{"compound": "tetragonal Ag2AlGaS4", "space_group": "I-4, No. 82", "method": "ML-r2SCAN+rVV10 shifted to the HSE06 gap", "onset of direct absorption at 10 per μm [eV]": 3.8}
{"compound": "monoclinic BeO21P6Ta2", "space_group": "P21/c, No. 14", "method": "ML-r2SCAN shifted to the HSE06 gap", "onset of direct absorption at 10 per μm [eV]": 5.7}
{"compound": "triclinic Br6F8Ge22H12NiO2", "space_group": "P-1, No. 2", "method": "ML-r2SCAN+rVV10 shifted to the HSE06 gap", "onset of direct absorption at 10 per μm [eV]": 2.7}
{"compound": "cubic In5LiS4Te4", "space_group": "F-43m, No. 216", "method": "ML-r2SCAN shifted to the HSE06 gap", "onset of direct absorption at 10 per μm [eV]": 2.5}
{"compound": "orthorhombic O4PtSr2", "space_group": "Pbam, No. 55", "method": "ML-r2SCAN shifted to the HSE06 gap", "onset of direct absorption at 10 per μm [eV]": 3.8}
{"compound": "NaNdZr2O6", "space_group": "Imm2", "method": "ML-r2SCAN shifted to the HSE06 gap", "onset of direct absorption at 10 per μm [eV]": 6.1}
{"compound": "monoclinic H2IKS", "space_group": "C2/c, No. 15", "method": "ML-r2SCAN+rVV10 shifted to the HSE06 gap", "onset of direct absorption at 10 per μm [eV]": 5.6}
{"compound": "SnCdO3", "space_group": "R3c", "method": "ML-r2SCAN shifted to the HSE06 gap", "onset of direct absorption at 10 per μm [eV]": 4.0}
{"compound": "orthorhombic C16H20S2", "space_group": "C2221, No. 20", "method": "ML-r2SCAN+rVV10 shifted to the HSE06 gap", "onset of direct absorption at 10 per μm [eV]": 4.6}
{"compound": "orthorhombic Br5K2LiPb", "space_group": "Ibam, No. 72", "method": "ML-r2SCAN+rVV10 shifted to the HSE06 gap", "onset of direct absorption at 10 per μm [eV]": 4.6}
{"compound": "MgNiF5", "space_group": "Pnma", "method": "ML-r2SCAN+U shifted to the HSE06 gap", "onset of direct absorption at 10 per μm [eV]": 4.0}
{"compound": "orthorhombic Ba3F12Ga2", "space_group": "Pnnm, No. 58", "method": "ML-r2SCAN shifted to the HSE06 gap", "onset of direct absorption at 10 per μm [eV]": 9.4}
{"compound": "SrMgCdCl6", "space_group": "P-31c", "method": "ML-r2SCAN+rVV10 shifted to the HSE06 gap", "onset of direct absorption at 10 per μm [eV]": 6.4}
{"compound": "triclinic CsO18P6VZn", "space_group": "P1, No. 1", "method": "ML-r2SCAN+U+rVV10 shifted to the HSE06 gap", "onset of direct absorption at 10 per μm [eV]": 7.0}
{"compound": "BiGaAl2Se6", "space_group": "C2/c", "method": "ML-r2SCAN shifted to the HSE06 gap+SOC", "onset of direct absorption at 10 per μm [eV]": 2.3}
{"compound": "hexagonal O9RbSi3Ta", "space_group": "P-6c2, No. 188", "method": "ML-r2SCAN shifted to the HSE06 gap", "onset of direct absorption at 10 per μm [eV]": 6.5}
{"compound": "C21H14FIO2S", "space_group": "P-1", "method": "ML-r2SCAN+rVV10 shifted to the HSE06 gap", "onset of direct absorption at 10 per μm [eV]": 3.6}
{"compound": "monoclinic Cl4MoOTl", "space_group": "C2/m, No. 12", "method": "ML-r2SCAN+U+rVV10 shifted to the HSE06 gap", "onset of direct absorption at 10 per μm [eV]": 2.4}
{"compound": "monoclinic Ag2In5S8SbSe3Sr", "space_group": "C2/m, No. 12", "method": "ML-r2SCAN+rVV10 shifted to the HSE06 gap", "onset of direct absorption at 10 per μm [eV]": 2.5}
{"compound": "monoclinic HfLi2Se6Y2", "space_group": "C2/m, No. 12", "method": "ML-r2SCAN shifted to the HSE06 gap", "onset of direct absorption at 10 per μm [eV]": 3.0}
{"compound": "monoclinic AgSe3SrY", "space_group": "P21/m, No. 11", "method": "ML-r2SCAN+rVV10 shifted to the HSE06 gap", "onset of direct absorption at 10 per μm [eV]": 3.4}
{"compound": "orthorhombic Cl6Cu2Te", "space_group": "Pmn21, No. 31", "method": "ML-r2SCAN shifted to the HSE06 gap+SOC", "onset of direct absorption at 10 per μm [eV]": 2.5}
{"compound": "HfZr5GeN2O11", "space_group": "P2/c", "method": "ML-r2SCAN shifted to the HSE06 gap", "onset of direct absorption at 10 per μm [eV]": 4.8}
{"compound": "monoclinic Ac3K3NpS8", "space_group": "P21, No. 4", "method": "ML-r2SCAN+rVV10 shifted to the HSE06 gap", "onset of direct absorption at 10 per μm [eV]": 4.0}